Estimates, from a fitted model

Columns: ML-estimated a lattice parameter [ångströms]; ML-estimated Debye θ [K]; ML-estimated volume per atom [Å³]; ML-estimated thermal conductivity λ [W/(cm K)]; ML-estimated bulk modulus [GPa]
Cd₃YbB₃O₉ [P6₃cm] | 9.20, 416, 11.51, 0.0411, 130
Mn₂B₂Yb [I4/mmm] | 3.830, 423, 12.27, 0.100, 120
PrGe3Fe [I4mm] | 4.343, 303, 18.49, 0.111, 90
ZnCrSi₄O₁₀ [P4/ncc] | 7.70, 510, 12.87, 0.0309, 100
CaMnO₂ [P4/mmm] | 3.834, 541, 12.34, 0.057, 120
ScNi₂Ge₂ [I4/mmm] | 3.882, 336, 14.91, 0.233, 130
VAlPt2 [Fm-3m] | 5.674, 251, 14.52, 0.087, 220
Ta₀.₇Sc₀.₃Mg₂ [Fd-3m] | 8.63, 312, 21.0, 0.214, 67